Estimated by a model fitted to DFT

When Zr substituting for Al immediately neighbouring the W-on-Al substitution in wurtzite AlN is calculated with surrogate HSE06, the binding energy (Fermi level at the valence band's top) is -1.58 eV.

When La on the Hf site next to an O atom at an interstitial site in monoclinic HfO2 is calculated with ML-estimated HSE06, the binding energy (positive if they attract) (La_Hf(0) + O_i(+2) → La_Hf–O_i(+2)) is 0.96 eV.

When the Ni_Ga-H_i complex in wurtzite GaN (P63mc) is calculated with surrogate HSE06, the E_B (neutral) is 3.64 eV.

We ran ML-estimated HSE06 on the Hf_Y-Cl_i complex in bixbyite Y2O3 and found that its binding energy (positive if they attract) (Fermi level at the conduction band's bottom) is 0.24 eV.

We ran ML-HSE06 on the Cl_O-Be_i pair in corundum (Al2O3) and found that its binding energy (Fermi level at the conduction band's bottom) is 0.73 eV.

When the C interstitial and a vacant Si site side by side in diamond cubic Si (Fd-3m) is calculated with ML-predicted HSE06, the binding energy (positive if they attract) (v_Si(0) + C_i(+1) → v_Si–C_i(+1)) is 3.17 eV.

When a single Co interstitial and C occupying one O site side by side in A-La2O3 is calculated with surrogate HSE06, the E_B (neutral) is 2 eV.

We ran ML-HSE06 on Be on In's site next to N on O's site in cubic In2O3 and found that its fixed-charge binding energy for Be_In(-1) + N_O(0) → Be_In–N_O(-1) is 0.27 eV.

When a Ni interstitial beside interstitial N in quartz-type GeO2 is calculated with estimated HSE06, the binding energy when E_F lies at mid-gap is 1.87 eV.

When La substituting for Hf next to a F_i interstitial in Hf0.5Zr0.5O2 in hafnia's polar orthorhombic form, with Hf and Zr in alternate (001) planes is calculated with ML-estimated HSE06, the energy lowering upon pairing, La_Hf(0) + F_i(0) → La_Hf–F_i(0) is 1.5 eV.

When the P_O-O_i pair in quartz (SiO2) (P3221) is calculated with ML-estimated HSE06, the binding energy (positive if they attract) (Fermi level at the conduction band's bottom) is -0.64 eV.

When substitutional Zr on the In site as a nearest neighbour of one N atom in an interstitial position in ZB InP is calculated with ML-estimated HSE06, the binding energy (positive if they attract) (Zr_In(+1) + N_i(+1) → Zr_In–N_i(+2)) is 0.03 eV.

We ran ML-estimated HSE06 on a complex of scandium at a beryllium site and titanium at a beryllium site in wurtzite BeO (P63mc) and found that its pair binding energy for a Fermi level at mid-gap is -0.15 eV.

When the nearest-neighbour pair of the O interstitial and the O_i defect in c-BAs is calculated with ML-HSE06, the binding energy (positive if they attract) (Fermi level at mid-gap) is 0.62 eV.

When a complex of one Pd atom in place of a host C atom and O on the Si sublattice at nearest-neighbour separation in 4H-SiC (P63mc) is calculated with surrogate HSE06, the binding energy for O_Si(+1) + Pd_C(+1) → O_Si–Pd_C(+2) is 2.41 eV.

We ran estimated HSE06 on Mn on B's site next to interstitial Be in BN (F-43m) and found that its binding energy of the neutral pair is 3.49 eV.

When a complex of C substituting for As and a Na atom occupying a Ga site in zinc-blende GaAs is calculated with ML-predicted HSE06, the charge-conserving binding energy for C_As(-1) + Na_Ga(-1) → C_As–Na_Ga(-2) is 0.09 eV.

When F on Si's site next to interstitial O in zinc-blende SiGe (F-43m) (an ordered alloy) is calculated with ML-HSE06, the binding energy (positive if they attract) (F_Si(+1) + O_i(0) → F_Si–O_i(+1)) is 1.13 eV.

When the S_O substitutional defect with Ti at a site normally held by In as its nearest neighbour in crystalline InGaZnO4, with Ga and Zn ordered in rows is calculated with ML-HSE06, the pair binding energy at total charge +3 is -0.53 eV.

We ran surrogate HSE06 on a complex of an extra, interstitial iron atom and interstitial zinc in wurtzite ZnO and found that its binding energy for E_F pinned at the valence band's top is -1.71 eV.

When Ca occupying one Zn site in the first coordination shell of the Si_Zn substitutional defect in zinc-blende ZnS is calculated with ML-HSE06, the binding energy for Ca_Zn(0) + Si_Zn(+2) → Ca_Zn–Si_Zn(+2) is 0.22 eV.

We ran ML-estimated HSE06 on Zr on the Ga sublattice in the first coordination shell of the Mo-on-Ga substitution in β-Ga2O3 and found that its stabilization energy of the pair in Mo_Ga(+1) + Zr_Ga(+1) → Mo_Ga–Zr_Ga(+2) is -0.3 eV.

We ran surrogate HSE06 on Si on Al's site next to W on Al's site in zinc-blende AlAs and found that its fixed-charge binding energy (q = +3) is -0.57 eV.

When a nearest-neighbor pair of a Mg vacancy and C replacing an O atom in rock-salt MgO is calculated with estimated HSE06, the stabilization energy of the pair in C_O(+6) + v_Mg(-1) → C_O–v_Mg(+5) is 4.84 eV.